Au2Cu5La3Rh11 [C2/m] by ML-r2SCAN meta-GGA => Fermi-level density of states 0.8 per eV per atom
Au2Cu3Ga8 [Cmmm] by ML-r2SCAN meta-GGA => Fermi-level density of states 0.30 per eV per atom
Ca3Fe4Sr3 [P-6m2] by ML-r2SCAN meta-GGA => Fermi-level density of states 0.66 per eV per atom
AuCa3Ga [Cmcm] by ML-r2SCAN meta-GGA => Fermi-level density of states 0.62 per eV per atom
La2Zn3RhAs4 [P-4m2] by ML-r2SCAN meta-GGA => Fermi-level density of states 0.39 per eV per atom
Pd5Zn [C2/m] by ML-r2SCAN meta-GGA => Fermi-level density of states 1.1 per eV per atom
CeFeP2 [P-1] by ML-r2SCAN meta-GGA => Fermi-level density of states 0.61 per eV per atom
Zr2Pt3Au3 [P3] by ML-r2SCAN meta-GGA => Fermi-level density of states 0.38 per eV per atom
Ta4Sn [C2/m] by ML-r2SCAN meta-GGA => Fermi-level density of states 0.8 per eV per atom
MnRuTaTi [P4mm] by ML-r2SCAN meta-GGA => Fermi-level density of states 0.20 per eV per atom
AlBi6Sr2 [C2/m] by ML-r2SCAN+rVV10 => Fermi-level density of states 0.40 per eV per atom
Mn3P2Se8 [Pbam] by ML-r2SCAN meta-GGA => Fermi-level density of states 0.19 per eV per atom
NiPt3 [C2/m] by ML-r2SCAN meta-GGA => Fermi-level density of states 0.9 per eV per atom
Al3CuPd2Y3 [P-62m] by ML-r2SCAN meta-GGA => Fermi-level density of states 0.56 per eV per atom
AuNiP2Sr2 [P-6m2] by ML-r2SCAN meta-GGA => Fermi-level density of states 0.29 per eV per atom
AuCu6Sc5 [Immm] by ML-r2SCAN meta-GGA => Fermi-level density of states 0.57 per eV per atom